Within ML-r2SCAN+rVV10 and HSE06, As4Te3S3 in No. 1 is found to have an electronic contribution to the dielectric constant of 15.7.
Mn3Cu6BiSbO18 in No. 149 was studied in ML-r2SCAN+U (remark: without LO-TO splitting), where its ω_max(Γ) equals 688 cm-1.
N on P's site in MgP2 in P43212 was studied in ML-DD-RSH-CAM (remark: further charges may be stable), where its acceptor ionization energy (0/-) equals 2.30 eV.
TiFeRuGe(112) in No. 216 was studied in ML-RPBE, where its CO adsorption energy (RPBE) equals -2.13 eV.
Within an ML model of a dielectric-dependent hybrid+SOC, the BaxPb1−xHfO3 (x = 0.5)/AgNbO3 heterojunction, pseudomorphic on BiGaO3(001) (remark: this method failed a lab check) is found to have a band offset VBM(Ba0.5Pb0.5HfO3) − VBM(AgNbO3) of -0.18 eV.
The (010) surface of Mg3ZnSe4 in Pmn21 was studied in ML-r2SCAN+rVV10, where its surface energy σ equals 0.55 J/m².
Within ML-PBEsol, Co2Ni in Cmcm is found to have an intrinsic resistivity at 300 K of 2.34 μΩ-cm.
Within ML-r2SCAN+rVV10 with HSE06 band edges, cubic La2Hf2O7 (110) covered by trigonal MgBr2 (0001) is found to have a band offset VBM(MgBr2) − VBM(La2Hf2O7) of -1.52 eV.
Ca on Al's site in In7AlP8 in F-43m was studied in ML-DD-RSH-CAM (remark: further charges may be stable), where its acceptor ionization energy (0/-) equals 0.11 eV.
Within ML-HSE06, KCrP2S7 in No. 4 is found to have a predicted bandgap energy of 3.03 eV.
Nb4N5 on a c-BN (001) substrate was studied in ML-r2SCAN, where its interfacial energy σ equals 3.53 J/m².
Ga(010) on V2C(110) (ζ-Fe2N structure) was studied in ML-r2SCAN+rVV10 (remark: this method failed a lab check), where its ideal work of separation (W_sep) equals 3.25 J/m².
rhombohedral AlF3 (10-14) grown on fcc Cu (110), coincidence cell 3 was studied in ML-r2SCAN+rVV10 (remark: this method failed a lab check), where its separation work equals 0.77 J/m².
Within ML-r2SCAN, CdHgZn2O4 in I-42m is found to have a formation energy from the elements of -1.14 eV per atom.
Within ML-r2SCAN, BaLaHO2 in No. 8 is found to have a bulk modulus of 72 GPa.
RaNi3V2O8(OH)2 in R-3m was studied in ML-r2SCAN+U, where its formation energy from the elements equals -1.98 eV per atom.